Estimated by a model fitted to DFT

* 4H-SiC, interstitial Ti diffusion, charge state 0: ML-r2SCAN meta-GGA migration barrier 2.64 eV
* HfO2 (P21/c), N migration by the vacancy mechanism, monoclinic, on O's site, paired with a vacancy of O, charge -1: estimated r2SCAN meta-GGA migration barrier 3.2 eV